* interface between Hf2Au and 3C-SiC(001): ML-r2SCAN with HSE06 band edges (remark: this method failed a lab check) n-SBH 0.25 eV
* Ca5Zn2P6 (calcium zinc phosphide) [Pbam]: ML-r2SCAN meta-GGA shear modulus 43.3 GPa
* arsenic-tellurium-selenium glass (41 at.% As, 50 at.% Te and 9 at.% Se): ML-HSE06 hybrid DFT (remark: a learned potential made the glass) predicted band gap Eg excluding band-tail states 1.41 eV
* Mo(110)/Hf-terminated SrHfO3(010) interface: ML-r2SCAN+rVV10 (remark: this method failed a lab check) work of separation W_sep 1.73 J/m^2
* RbFe2CuNiCl10 [Imm2]: ML-r2SCAN+U+rVV10 ΔHf -1.13 eV atom⁻¹
* Bi4SiTe7 [P-3m1], neutral v_Te defect, Te-rich: ML-r2SCAN+rVV10 ΔEf 1.51 eV
* Cu2ReCl6 (copper rhenium chloride) [P-1]: ML-r2SCAN+rVV10 hole mass 5.1 m_e
* Ru2ZrW [Fm-3m]: ML-r2SCAN meta-GGA shear modulus 60 GPa
* NiAl(110) on N-ended TaN(11−21) (ε-TaN structure): ML-r2SCAN+rVV10 (remark: this method failed a lab check) work of separation W_sep 2.54 J/m^2
* Pt2CaSe3 (platinum calcium selenide) [R-3]: ML-r2SCAN meta-GGA incompressibility 66 GPa
* Mg2ZnTe3O12 [P-31m]: ML-HSE06 hybrid DFT ε∞ 3.49
* Pt3Sn(111)/La2O3(0001) interface: ML-r2SCAN+rVV10 (remark: this method failed a lab check) work of separation W_sep 1.07 J/m^2
* Al0.5Ga0.5As0.5625Sb0.4375/Al0.8125In0.1875As heterojunction, coherently strained to (001)-oriented InAs: ML-HSE06 + spin-orbit coupling (remark: this method failed a lab check) valence band offset Ev(Al0.5Ga0.5As0.5625Sb0.4375) − Ev(In0.1875Al0.8125As) 0.41 eV
* Nd6Gd4Zn30Sn15 [P-42m]: ML-DFT-LDA shear modulus 42.0 GPa
* MnNi9Si2 [P-3m1], (01-13) surface: ML-r2SCAN meta-GGA specific surface energy 2.10 J/m^2
* Mg2ZrSi3Ni2O12 [P2/c]: ML-HSE06 hybrid DFT ε∞ 3.17